Approximate values from a learned model for known or invented materials (not first-principles results).

Q: What does ML-r²SCAN give for SiMgOxNy glass (Si:Mg = 83:17, O:N = 88:12) (remark: a learned potential made the glass)?
A: The ΔE_form is -2.64 eV atom⁻¹.

Q: What does ML-r²SCAN+rVV10 give for rhombohedral NaHoS₂(0001) grown on tetragonal KAgO(101) (remark: this method failed a lab check)?
A: The work of separation is 0.75 J/m^2.

Q: What does ML-r²SCAN give for Ni3 O6 Pt1 Tl2 (P3̄m1)?
A: The electron effective mass is 0.71 m_0.

Q: What does ML-r²SCAN give for Si–B–N glass (43 at.% Si, 43 at.% B and 14 at.% N, ρ = 2.139 g/cm³) (remark: a learned potential made the glass)?
A: The εs is 16.6.

Task: estimate the ML-r²SCAN+D3 result for Ge₀.₀₈As₀.₁₈Sb₀.₁₉Se₀.₅₅ glass (remark: a learned potential made the glass).
Answer: predicted band gap Eg excluding band-tail states 1.60 eV

Q: What does ML-r²SCAN+U give for O6 Ru2 Si1 (P2₁/m)?
A: The predicted energy band gap is 0.36 eV.

Task: estimate the ML-r²SCAN+rVV10 result for Sn4GeSbSe2 (P2/m).
Answer: G 29.9 GPa

Task: estimate the ML-r²SCAN result for Ag1 Cl6 Cu1 Re1 (P2₁).
Answer: hole effective mass mh* 6.6 m_0

Task: estimate the ML-r²SCAN result for Hf1 Rh2 Zn1 (P4/mmm).
Answer: B0 199 GPa

Q: What does ML-r²SCAN+rVV10 give for amorphous Si43Ta37Ti20 oxide (remark: a learned potential made the glass)?
A: The per-atom formation energy is -3.04 eV atom⁻¹.

Task: estimate the ML-r²SCAN result for Sc2MgZr4 (Pm).
Answer: unscreened plasma frequency 2.01 eV

Q: What does ML-r²SCAN give for Ca16 Ni1 O32 Si7 (Cm)?
A: The formation enthalpy is -3.16 eV atom⁻¹.